Approximate values from a learned model.

ML-r²SCAN+rVV10 shifted to the HSE06 gap gives CuSb10N2H8Cl4 (P-1) a Δn at 589 nm of 0.65.
ML-r²SCAN+rVV10 shifted to the HSE06 gap gives RbCdInBr6 (P312) a Δn at 589 nm of 0.0175.
ML-r²SCAN+rVV10 shifted to the HSE06 gap predicts that GaFrS₂ (C2/c, no. 15) has a Δn at 589 nm of 0.090.
ML-r²SCAN+U shifted to the HSE06 gap gives FeMnF5 (P-6) a Δn at 589 nm of 0.065.
ML-r²SCAN+rVV10 shifted to the HSE06 gap predicts that C4H4N6P2 (C2/c) has a Δn at 589 nm of 0.215.
ML-r²SCAN shifted to the HSE06 gap gives AlBi₃O₆ (Cmc2₁, no. 36) a Δn at 589 nm of 0.051.
ML-r²SCAN shifted to the HSE06 gap predicts that ordered Ba₀.₂₅Sr₀.₇₅O (Cmmm, no. 65) has a Δn at 589 nm of 0.0020.
ML-r²SCAN+rVV10 shifted to the HSE06 gap gives PaY₆I₁₀ (P1̄, no. 2) a Δn at 589 nm of 0.43.
ML-r²SCAN+rVV10 shifted to the HSE06 gap predicts that SbS₂F₂ (P1̄, no. 2) has a Δn at 589 nm of 0.43.
ML-r²SCAN+U+rVV10 shifted to the HSE06 gap predicts that InBr3 (R-3) has a Δn at 589 nm of 0.028.
ML-r²SCAN shifted to the HSE06 gap gives KGeF₅ (Imma, no. 74) a Δn at 589 nm of 0.0116.
an ML model of an independent-particle absorption spectrum (r²SCAN, shifted to HSE06's gap) predicts that CaZn4Se5 (P3m1) has a Δn at 589 nm of 0.045.
ML-r²SCAN+rVV10 shifted to the HSE06 gap predicts that N₁₂H₁₈O₇ (P1̄, no. 2) has a Δn at 589 nm of 0.31.
ML-r²SCAN shifted to the HSE06 gap predicts that Ca₂Ge₃O₈ (C2/m, no. 12) has a Δn at 589 nm of 0.037.
ML-r²SCAN shifted to the HSE06 gap predicts that YSbO₃ (P2₁/m, no. 11) has a Δn at 589 nm of 0.206.
ML-r²SCAN+rVV10 shifted to the HSE06 gap gives C₄H₆Br₂O₆ (P1̄, no. 2) a Δn at 589 nm of 0.231.
ML-r²SCAN shifted to the HSE06 gap gives SnSrCl₆ (R3̄m, no. 166) a Δn at 589 nm of 0.031.
ML-r²SCAN shifted to the HSE06 gap predicts that LaIrTeO6 (P312) has a Δn at 589 nm of 0.185.
ML-r²SCAN+U shifted to the HSE06 gap predicts that Co₃TlP₃H₂O₁₂ (Fddd, no. 70) has a Δn at 589 nm of 0.0223.
ML-r²SCAN shifted to the HSE06 gap predicts that La2Cu(SO4)2(OH)4 (P21/c) has a Δn at 589 nm of 0.029.
ML-r²SCAN shifted to the HSE06 gap gives RuCs₂Cl₂F₄ (P1̄, no. 2) a Δn at 589 nm of 0.139.
ML-r²SCAN+U shifted to the HSE06 gap predicts that UScK₂S₆ (P2₁/c, no. 14) has a Δn at 589 nm of 0.146.
ML-r²SCAN shifted to the HSE06 gap predicts that Na₂KPO₄ (Pmn2₁, no. 31) has a Δn at 589 nm of 0.0046.
ML-r²SCAN+rVV10 shifted to the HSE06 gap gives AgLaCaTeSe₂ (Cmcm, no. 63) a Δn at 589 nm of 0.103.
ML-r²SCAN+rVV10 shifted to the HSE06 gap gives C₁₀H₁₀Li₂O₈Te₂ (P2₁/c, no. 14) a Δn at 589 nm of 0.34.
ML-r²SCAN+rVV10 shifted to the HSE06 gap predicts that InZnAsTe (Cc, no. 9) has a Δn at 589 nm of 0.090.
ML-r²SCAN+rVV10 shifted to the HSE06 gap predicts that BeLi₂I₄ (I4̄2m, no. 121) has a Δn at 589 nm of 0.0075.
ML-r²SCAN shifted to the HSE06 gap gives La₂Sc₂K₂O₇ (P3̄1m, no. 162) a Δn at 589 nm of 0.065.
ML-r²SCAN+rVV10 shifted to the HSE06 gap predicts that TlKS (P2₁/m, no. 11) has a Δn at 589 nm of 0.27.
ML-r²SCAN shifted to the HSE06 gap predicts that LaCa₃P₃ (Pnma, no. 62) has a Δn at 589 nm of 0.215.
ML-r²SCAN+rVV10 shifted to the HSE06 gap predicts that C12H20Cl2O6 (P-1) has a Δn at 589 nm of 0.109.
ML-r²SCAN+rVV10 shifted to the HSE06 gap gives C₄H₁₄MoN₂S₄ (P1̄, no. 2) a Δn at 589 nm of 0.242.